ML estimates for possibly hypothetical materials

ML-r²SCAN+rVV10 gives InGaFePSe7 (space group Pma2, no. 28) a mean electron effective mass of 6.5 electron masses.
ML-r²SCAN+rVV10 gives LiAlPo2 (space group I-42d, no. 122) a mean electron effective mass of 0.171 electron masses.
ML-r²SCAN+U predicts that ZnCa2F6 (space group Pnnm) has a mean electron effective mass of 0.61 electron masses.
ML-r²SCAN predicts that Na4Ce3YS8 (space group R-3m, no. 166) has a mean electron effective mass of 1.31 electron masses.
ML-r²SCAN gives NiOF (space group Pnma, no. 62) a mean electron effective mass of 2.04 electron masses.
ML-r²SCAN gives Ca14SiGeN12 (space group Ibam, no. 72) a mean electron effective mass of 0.40 electron masses.
ML-r²SCAN+U predicts that MgMn2Al3O8 (space group P4122) has a mean electron effective mass of 6.1 electron masses.
ML-r²SCAN+U predicts that molybdenum tetrafluoride (MoF4) (space group P1, no. 1) has a mean electron effective mass of 12.8 electron masses.
ML-r²SCAN gives Na4Ga2Si8O21 (space group P21/c, no. 14) a mean electron effective mass of 0.50 electron masses.
ML-r²SCAN gives K2Be3GeAs4 (space group C222, no. 21) a mean electron effective mass of 0.39 electron masses.
ML-r²SCAN+rVV10 gives AgCdF6 (space group P-1) a mean electron effective mass of 7.1 electron masses.
ML-r²SCAN+U gives Co3O2F4 (space group P21/c, no. 14) a mean electron effective mass of 22.2 electron masses.
ML-r²SCAN+rVV10 predicts that KRbO4F4 (space group P-1) has a mean electron effective mass of 9.5 electron masses.
ML-r²SCAN predicts that barium metaniobate (BaNb2O6) (space group C2/m, no. 12) has a mean electron effective mass of 1.43 electron masses.
ML-r²SCAN, without spin-orbit coupling, over all directions gives GeSiSe4 (space group P-1, no. 2) a mean electron effective mass of 0.80 electron masses.
ML-r²SCAN gives Pb2LuGa3O8 (space group Pn-3m) a mean electron effective mass of 0.77 electron masses.
ML-r²SCAN+rVV10 predicts that N13H16O5 (space group C2) has a mean electron effective mass of 20.2 electron masses.
ML-r²SCAN+rVV10 predicts that C21H12OS2 (space group P2/c, no. 13) has a mean electron effective mass of 4.0 electron masses.
ML-r²SCAN gives La9InPd3S21 (space group R3, no. 146) a mean electron effective mass of 2.56 electron masses.
ML-r²SCAN predicts that CaLu2O4 (space group Cmcm, no. 63) has a mean electron effective mass of 0.69 electron masses.
ML-r²SCAN+rVV10 gives Rb3KPo2 (space group P-4m2, no. 115) a mean electron effective mass of 0.265 electron masses.
ML-r²SCAN+rVV10 gives AgIn3Se5 (space group P1, no. 1) a mean electron effective mass of 0.139 electron masses.
ML-r²SCAN predicts that CaGa12O19 (space group P63mc, no. 186) has a mean electron effective mass of 0.28 electron masses.
ML-r²SCAN+rVV10 gives K4MnAs2S8 (space group P2/c, no. 13) a mean electron effective mass of 3.9 electron masses.